Machine-learning estimates, not calculations

compound & case & functional & complex binding energy (E$_F$ at the CBM, energy released on pairing) [eV] \\
\hline
3C-carborundum & gallium-on-carbon substitution next to a palladium-on-carbon substitution (Ga$_{C}$–Pd$_{C}$) & surrogate DFT-HSE06 & -0.16 \\